According to ML-r2SCAN+rVV10, Ca$_2$MgWS$_6$(102) (P2$_1$/c, #14) has an ionization potential (IP) of 6.0 eV.

According to ML-DFT-r2SCAN, SrLaMnNbO$_6$(010) (Pc, #7) has an ionization potential (IP) of 4.5 eV.

According to ML-DFT-r2SCAN, Sr$_3$Zn$_6$Sb$_6$Te$_3$As$_2$(111) (Pm, #6) has an ionization potential (IP) of 4.3 eV.

At the ML-r2SCAN+D4 level, P$_{18}$S$_2$F$_{10}$(001) (P$\bar{1}$, #2) shows an ionization potential (IP) of 6.4 eV.

According to ML-r2SCAN+rVV10, the (010) surface of KI (potassium iodide) (Cmcm, #63) has an ionization potential (IP) of 5.8 eV.

According to ML-DFT-r2SCAN, Zr$_4$Sb$_2$O$_{13}$(20$\bar{1}$) (C2, #5) has an ionization potential (IP) of 7.5 eV.

According to ML-DFT-r2SCAN, Tb$_2$TeO$_2$(051) (Immm, #71) (remark: 4f levels left out) has an ionization potential (IP) of 4.5 eV.

According to ML-r2SCAN+rVV10, ordered Mg$_{0.25}$Cd$_{0.75}$Se(010) (Pmn2$_1$, #31) has an ionization potential (IP) of 6.2 eV.

According to ML-DFT-r2SCAN, SrMg$_3$SnN$_4$(110) (I4$_1$/a, #88) has an ionization potential (IP) of 3.1 eV.

According to ML-r2SCAN+rVV10, Mg$_2$InSbTe$_2$(110) (Pmn2$_1$, #31) has an ionization potential (IP) of 5.4 eV.

At the ML-DFT-r2SCAN level, RaU$_3$O$_{10}$(010) (C2/c, #15) shows an ionization potential (IP) of 6.1 eV.

According to ML-DFT-r2SCAN, Ca$_5$Cu$_4$S$_7$(01$\bar{1}$1) (P$\bar{3}$m1, #164) has an ionization potential (IP) of 4.0 eV.

At the ML-DFT-r2SCAN level, the (010) face of Gd₇TmGa₈O₂₄ (Cm, monoclinic) (remark: 4f levels left out) shows an ionization potential (IP) of 5.7 eV.

According to ML-r2SCAN+rVV10, Ge(OH)Br(010) (P$\bar{1}$, #2) has an ionization potential (IP) of 6.2 eV.

According to ML-DFT-r2SCAN, the (11$\bar{2}$1) surface of GaF$_3$ (gallium fluoride) (P31c, #159) has an ionization potential (IP) of 9.8 eV.

At the ML-r2SCAN+D4 level, ordered Sr$_{0.5}$Ca$_{0.5}$HCl(110) (P4mm, #99) shows an ionization potential (IP) of 5.8 eV.

According to ML-DFT-r2SCAN, the (10$\bar{1}$) surface of MgMoO$_4$ (magnesium molybdate) (P2/c, #13) has an ionization potential (IP) of 7.7 eV.

At the ML-r2SCAN+rVV10 level, ordered Cs$_{0.5}$Li$_{1.5}$Te(001) (C2/m, #12) shows an ionization potential (IP) of 2.7 eV.

According to ML-r2SCAN+rVV10, the (100) surface of Ag2SiTe2S (Cmc21) has an ionization potential (IP) of 5.2 eV.

At the ML-DFT-r2SCAN level, CuZn$_2$BS$_4$(001) (I$\bar{4}$2m, #121) shows an ionization potential (IP) of 5.0 eV.

At the ML-r2SCAN+rVV10 level, LaYBi$_6$Se$_{12}$(20$\bar{1}$) (P2$_1$/m, #11) shows an ionization potential (IP) of 5.4 eV.

According to ML-r2SCAN+rVV10, RbRuO$_3$(0001) (R$\bar{3}$, #148) has an ionization potential (IP) of 2.3 eV.

According to ML-DFT-r2SCAN, the (211) surface of RuTeO4 (Im-3m) has an ionization potential (IP) of 5.1 eV.

At the ML-r2SCAN+rVV10 level, Cs$_9$SbTe$_3$(100) (Pm$\bar{3}$m, #221) shows an ionization potential (IP) of 1.8 eV.

At the ML-r2SCAN+rVV10 level, the (001) surface of C4H6NiS6 (P21/c) shows an ionization potential (IP) of 4.8 eV.

At the ML-r2SCAN+rVV10 level, the (110) surface of K6Ga4SnSb4Se9 (Pmn21) shows an ionization potential (IP) of 4.2 eV.

According to ML-r2SCAN+rVV10, C$_9$H$_{17}$NO$_6$(10$\bar{1}$) (P2$_1$, #4) has an ionization potential (IP) of 5.8 eV.

At the ML-DFT-r2SCAN level, the (02-1) surface of Rb2LiPrCo2O6 (P-1) (remark: 4f levels left out) shows an ionization potential (IP) of 3.4 eV.

At the ML-DFT-r2SCAN level, GeRe$_2$O$_6$(310) (Pbcn, #60) shows an ionization potential (IP) of 5.6 eV.

According to ML-r2SCAN+rVV10, In$_5$Sb$_{10}$H$_2$Cl$_3$O$_{20}$(001) (I4$_1$/a, #88) has an ionization potential (IP) of 6.2 eV.

According to ML-DFT-r2SCAN, KPbAs(001) (Pnma, #62) has an ionization potential (IP) of 2.9 eV.

According to ML-DFT-r2SCAN, the (111) surface of Na$_3$SbS$_4$ (sodium thioantimonate) (P$\bar{4}$2$_1$c, #114) has an ionization potential (IP) of 5.2 eV.